Values estimated by a neural network for known or invented materials (not first-principles results):

We ran ML-r²SCAN on NbFe4Co3 (104) (P4/mmm) and found that its surface energy γ is 2.47 J/m^2.

We ran ML-r²SCAN on Fe6PdSi (113) (P4/mmm) and found that its surface energy γ is 2.15 J/m^2.

We ran ML-r²SCAN on La4Mg6CuAl6 (001) (I4/mmm) and found that its surface energy γ is 0.95 J/m^2.

We ran ML-r2SCAN+rVV10 on the (10-14) surface of Cd5Sn2Te10Pb3 (R-3m) and found that its surface energy γ is 0.39 J/m^2.

We ran ML-r²SCAN on YTc6Si2 (112) (I4/mmm) and found that its surface energy γ is 2.19 J/m^2.

When SrCuP (10-12) (P6_3/mmc) is calculated with ML-r2SCAN+rVV10, the surface energy γ is 1.01 J/m^2.

We ran ML-r²SCAN on the (11-20) surface of LuMnInSn3Pd4 (R-3m) and found that its surface energy γ is 1.01 J/m^2.

We ran ML-r²SCAN on LaBaAu (101) (Cmcm) and found that its surface energy γ is 0.50 J/m^2.